Estimates, from a fitted model

Columns: ML-estimated thermal conductivity [W/(m K)]; ML-estimated Debye θ [K]
RhLiS2: 4.69 371
LaSb0.42Te1.58: 7.8 216
VSbO5: 6.8 404
CuLaSF (P4/nmm): 2.12 336
Zn2CdSb2: 2.11 188
Gd2.964Sn0.036Fe5O12: 4.43 494
NbCu3Se0.51S3.49: 2.83 288
dipotassium diselenide: 1.10 188
Mn0.97Fe0.02Mg0.005C0.99Ti0.01O3: 4.59 517
Hg2CdTe3: 0.97 142
Li8SiS6: 2.79 448
CsLaTi2O6: 1.77 427
Fe7Te6As3Se7: 1.57 213
AgCl0.97F0.03: 0.72 154
RbYW2O8: 2.81 315
O18Rb6Sn3W4: 1.71 230
BiCrY3O9: 2.04 376
SnCuS2: 1.46 255
GaCsO2 (Fd-3m): 3.08 299
Y0.3Al0.7N: 6.6 655
Ag6AlCa3Sb5: 6.7 191
InCdPS: 9.5 253
CuFe1.19V0.81S4: 2.68 297
Al0.62Ga0.38As: 17.9 364